Surrogate-model predictions

surrogate r2SCAN+rVV10 predicts that Hf₃Ge(110)/TiRu(110) has a work of separation of 4.39 J/m².
surrogate r2SCAN+rVV10 gives Ta₃Al₂C(100)/MgPd(100) a work of separation of 4.36 J/m².
surrogate r2SCAN+rVV10 gives the Cd(0001)/tugarinovite-type WO₂(111) interface (remark: this method has passed no lab check, and failed one on pairs that react) a work of separation of 1.04 J/m².
surrogate r2SCAN+rVV10 predicts that the Cr(110)/rutile-type MgF₂(100) interface (remark: this method failed a lab check: a work of adhesion's change between two substrates) has a work of separation of 0.59 J/m².
surrogate r2SCAN+rVV10 predicts that BaSnO₃(110)/CdSnAs₂(110) has a work of separation of 1.28 J/m².
surrogate r2SCAN+rVV10 predicts that Nb₂Se₃(10-1)/AlF₃(11-20) (remark: this method failed a lab check: work of separation) has a work of separation of 0.44 J/m².
surrogate r2SCAN+rVV10 predicts that IrGe(001)/tetragonal MoO₂(100) has a work of separation of 1.05 J/m².
surrogate r2SCAN+rVV10 predicts that ThP(100)/Ac₂O₃(0001) (remark: this method failed a lab check: work of separation) has a work of separation of 1.04 J/m².
surrogate r2SCAN+rVV10 gives the Ir(001)/β-YF3-type YF₃(111) interface (remark: this method failed a lab check: a work of adhesion's change between two substrates) a work of separation of 0.66 J/m².
surrogate r2SCAN+rVV10 gives YGe(001)/MnSb(10-11) a work of separation of 1.82 J/m².
surrogate r2SCAN+rVV10 predicts that Ti₂AlN(10-10)/MgPd(100) has a work of separation of 2.24 J/m².
surrogate r2SCAN+rVV10 gives MoB₂(01-12)/HfB₂(0001) a work of separation of 4.6 J/m².
surrogate r2SCAN+rVV10 predicts that ScGe₂(010)/CdZnTe₂(001) [zincblende (100)] (remark: this method failed a lab check: work of separation) has a work of separation of 1.08 J/m².
surrogate r2SCAN+rVV10 predicts that PtSi(100)/MgMoN₂(10-10) (remark: this method failed a lab check: work of separation) has a work of separation of 2.14 J/m².
surrogate r2SCAN+rVV10 gives Be(0001) on SrHfO3(001) (orthorhombic perovskite structure) (remark: this method failed a lab check: a work of adhesion's change between two substrates) a work of separation of 1.41 J/m².
surrogate r2SCAN+rVV10 predicts that Tl(0001) on Al2O3(11−20) (corundum structure) (remark: this method failed a lab check: a work of adhesion's change between two substrates) has a work of separation of 0.53 J/m².
surrogate r2SCAN+rVV10 predicts that the Sr(001)/K-terminated cubic perovskite-type KMgF₃(001) interface (remark: this method failed a lab check: a work of adhesion's change between two substrates) has a work of separation of 0.2 J/m².
surrogate r2SCAN+rVV10 predicts that PtSe₂(0001)/MoP(0001) has a work of separation of 2.63 J/m².
surrogate r2SCAN+rVV10 predicts that PtS(101)/Sr₃SiO(100) has a work of separation of 1.83 J/m².
surrogate r2SCAN+rVV10 predicts that P-3m1 Co2AlSi2(01-11) on P63/mmc Pt2Si3(0001) has a work of separation of 2.65 J/m².
surrogate r2SCAN+rVV10 gives the Au(111)/TiAl-terminated antiperovskite-type Ti₃AlC(001) interface (remark: this method has passed no lab check, and failed one on pairs that react) a work of separation of 3.02 J/m².
surrogate r2SCAN+rVV10 gives cubic La(110)/YSi(001) a work of separation of 2.07 J/m².
surrogate r2SCAN+rVV10 predicts that YbIn(110)/LiGa(111) has a work of separation of 1.24 J/m².
surrogate r2SCAN+rVV10 predicts that YPd₃(110)/AlAs(110) (remark: this method failed a lab check: work of separation) has a work of separation of 2.36 J/m².